crystal  theory  remark  formation energy [eV atom⁻¹]
amorphous Sb28Ge24Ga35Se13  ML-r²SCAN+rVV10  a learned potential made the glass  -0.03
amorphous Zr71Ta24Ba5 oxide  ML-r²SCAN+rVV10  a learned potential made the glass  -3.50